Surrogate-model predictions

[ML-r2SCAN+rVV10] AlGaAs2 (100) (P-4m2) [zincblende (110)] deposited on rubidium oxide (111) (Fm-3m): work of interfacial separation = 0.4 J/m2
[ML-r2SCAN+rVV10] P4/mbm Hf3Si2(110) on P63mc CdS(11-20) (remark: this method failed a lab check: work of separation): work of interfacial separation = 2.7 J/m2
[ML-r2SCAN+rVV10] ThNi2 (0001) (P6/mmm) deposited on VNi3 (101) (I4/mmm): work of interfacial separation = 5.3 J/m2
[ML-r2SCAN+rVV10] RbDyO2 (10-14) (R-3m) deposited on barium hexafluorogermanate (10-10) (R-3m): work of interfacial separation = 0.7 J/m2
[ML-r2SCAN+rVV10] P63/mmc C(0001) on P-6m2 MoP(10-11): work of interfacial separation = 0.6 J/m2
[ML-r2SCAN+rVV10] iridium monosilicide (101) (Pnma) deposited on Gd2BiO2 (001) (I4/mmm): work of interfacial separation = 2.8 J/m2
[ML-r2SCAN+rVV10] nickel(II) sulfide (11-20) (R3m) deposited on Ti2GaN (10-10) (P63/mmc): work of interfacial separation = 1.7 J/m2
[ML-r2SCAN+rVV10] Fm-3m Ir(100) on Pmmn Cu3Al(021): work of interfacial separation = 4.9 J/m2
[ML-r2SCAN+rVV10] manganese antimonide (10-10) (P63/mmc) deposited on arsenic trisulfide (010) (P21/c) (remark: this method failed a lab check: work of separation): work of interfacial separation = 0.8 J/m2
[ML-r2SCAN+rVV10] SrNb4O6 (001) (P4/mmm) deposited on copper monotelluride (001) (Pmmn): work of interfacial separation = 1 J/m2
[ML-r2SCAN+rVV10] erbium arsenide (100) (Fm-3m) deposited on TiRe (110) (Pm-3m): work of interfacial separation = 2.7 J/m2
[ML-r2SCAN+rVV10] B-terminated aluminium diboride-structured magnesium diboride (10−14) covered by niobium (110) (remark: this method has passed no lab check, and failed one on pairs that react): work of separation (WoS) = 3.1 J/m2